Machine-learning estimates, not calculations

We ran ML-r2SCAN+rVV10 on a cubic Laves phase PrPt2 (111)/cubic Ir (100) stack and found that its interfacial work of separation is 4.62 J/m^2.
When a monoclinic TaTe2 (20-1)/L21 Co2MnSn (111) stack is calculated with ML-r2SCAN+rVV10, the interfacial work of separation is 1.82 J/m^2.
We ran ML-r2SCAN+rVV10 on a tetragonal W2B (101)/tetragonal Hf3Te2 (001) stack and found that its interfacial work of separation is 1.38 J/m^2.
We ran ML-r2SCAN+rVV10 on a tetragonal BaTe2 (100)/orthorhombic Sr3P4 (010) stack and found that its interfacial work of separation is 0.75 J/m^2.
When a bcc Na (100)/cubic TiIr3 (100) stack is calculated with ML-r2SCAN+rVV10, the interfacial work of separation is 1.87 J/m^2.
When F-43m CdTe(110) on P-43m Cu3NbS4(110) is calculated with ML-r2SCAN+rVV10, the interfacial work of separation is 0.61 J/m^2.
When P63mc BeO(10-10) on R-3m TlBiTe2(01-12) is calculated with ML-r2SCAN+rVV10, the interfacial work of separation is 0.49 J/m^2.
We ran ML-r2SCAN+rVV10 on a hexagonal Hf (10-11)/trigonal ZrS2 (0001) stack (remark: this method failed a lab check: work of separation) and found that its interfacial work of separation is 2.29 J/m^2.
We ran ML-r2SCAN+rVV10 on a tetragonal Ni3P (100)/monoclinic CuAl (001) stack and found that its interfacial work of separation is 3.37 J/m^2.
We ran ML-r2SCAN+rVV10 on a C15 YRh2 (100)/hexagonal Tc (10-10) stack and found that its interfacial work of separation is 3.85 J/m^2.
When Pnma ThSe2(001) on P-3m1 MgBr2(0001) is calculated with ML-r2SCAN+rVV10, the interfacial work of separation is 0.26 J/m^2.
When the Al3Sc (111)/HfN (110) (rock salt structure) interface is calculated with ML-r2SCAN+rVV10 (remark: this method has passed no lab check, and failed one on pairs that react), the interfacial work of separation is 3.11 J/m^2.
We ran ML-r2SCAN+rVV10 on a CsCl-type HoHg (111)/γ′-Cu3Al (100) stack and found that its interfacial work of separation is 2.49 J/m^2.
We ran ML-r2SCAN+rVV10 on a tetragonal Sr2ZnN2 (001)/trigonal Pr2O2S (01-11) stack and found that its interfacial work of separation is 1.11 J/m^2.
We ran ML-r2SCAN+rVV10 on a hexagonal LaCu2 (0001)/cubic AlP (111)A stack (remark: this method failed a lab check: work of separation) and found that its interfacial work of separation is 1.95 J/m^2.
When P-31m Ta2N(11-2-1) on Pm-3m CoGa(110) is calculated with ML-r2SCAN+rVV10, the interfacial work of separation is 3.49 J/m^2.